Machine-learned estimates follow: all values approximate what the named method would give, and none is a calculation or measurement. Some random noise has been added.

With ML-predicted hybrid DFT (HSE06), the pairing energy (energy released on pairing) for neutral defects for the $\mathrm{Ni_{i}}$-$\mathrm{P_{Si}}$ complex in zinc blende SiGe (chemically ordered alloy) is 0.79 eV.
Note that the ML-predicted DFT (r2SCAN) relaxed work of adhesion for a film of Be(0001) on MoB2(10-14) with 5.7e14 atoms/cm² of Ti at the interface (remark: not checked against measurements) is 2.1 J m-2.
For the binding energy (positive if they attract) (between neutral defects) for N on Te's site next to interstitial Hf in ZnTe (F-43m), the ML-predicted hybrid DFT (HSE06) value is about 2.9 eV.
Next is a niobium interstitial next to oxygen-site nitrogen in α-quartz germanium dioxide, where ML-predicted hybrid DFT (HSE06) puts the binding energy (positive if they attract) (between neutral defects) at about 4.42 eV.
Evaluating the relaxed separation work for the In(101)-on-CeO2(111) interface carrying 2/3 ML of B (remark: not checked against measurements) with ML-predicted DFT (r2SCAN) gives about 0.8 J m-2.
The predicted work of adhesion (energy per area to part the interface into relaxed surfaces, leaving the impurity where the energy is lower) for the Pt(001)/ZnO(10-10) stack with 9.5 F atoms per square nanometre between the layers (remark: this method failed a lab check: a work of adhesion's change between two substrates), using ML-predicted r2SCAN+rVV10, is 1.32 J m-2.
Evaluating the interface segregation energy for Se substituting for Ge at the junction of Pt3Si and Ge(111) (remark: an idealized interface) with ML-predicted DFT (r2SCAN) gives -1.6 eV.
The ML-predicted hybrid DFT (HSE06) value of the interstitial trapping energy for an interstitial Na atom added to a vacant site bordered by one In in substitutional positions in germanium (Ge) (remark: all defects neutral) is 1.44 eV.
